| compound | symmetry | case | theory | remark | result |
|---|---|---|---|---|---|
| amorphous Ta47Ba37Si9La7 oxide | - | - | ML-r²SCAN+rVV10 | a learned potential made the glass | Young's modulus E 59 GPa |
| Ba5Ta4O15 | P-3m1 | - | ML-r2SCAN | - | α_V/3 at room temperature 11.1 ×10⁻⁶ K⁻¹ |
| Al5In3FeRh4 | P2/m | (210)-oriented surface | ML-r2SCAN | - | work function Φ 4.44 eV |
| AlSb | F-43m | (100) surface, from the bulk band edges | ML-HSE06 | - | ionization potential 5.30 eV |
| a-Hf0.59Y0.18La0.15Ti0.08O1.84 | - | - | ML-r²SCAN+rVV10 | a learned potential made the glass | Young's modulus E 126 GPa |
| Ag4Hg2Ge2SeS7 | P-1 | - | ML-r²SCAN+rVV10 | without LO-TO splitting | ω_max(Γ) 392 1/cm |
| BiPr3O6 | R3m | - | ML-r²SCAN+rVV10 | - | Tr(κ_L)/3 of the isotopically pure material at room temperature (BTE, r2SCAN functional) 2.86 W/(m K) |
| Sr4Zn2Sb2S3 | P21 | neutral S vacancy, S-rich | ML-r²SCAN+rVV10 | - | ΔE_f 5.03 eV |
| SrGe5As4 | P2/m | (001) surface | ML-r2SCAN | - | work function Φ 2.70 eV |
| Cu2Ag3Zn4 | C2/m | - | ML-r2SCAN | - | free-carrier plasma frequency 8.36 eV |
| Zr2O3(TeO3) | P2_1 | - | ML-r2SCAN | without LO-TO splitting | ω_max(Γ) 798 1/cm |
| Cu3Au (111) in contact with CaZrO3 (001) | - | - | ML-r²SCAN+rVV10 with HSE06 band edges | - | electron barrier height 2.08 eV |